Surrogate-model predictions

InGaSb2(112) [zincblende (110)] covered by ZrRu(110) was studied in estimated r2SCAN+rVV10 (remark: this method failed a lab check: work of separation), where its W_sep equals 2.13 J/m2.
Within estimated r2SCAN+rVV10, Nd2O2Te(103) covered by ZnAs2(010) is found to have a W_sep of 0.53 J/m2.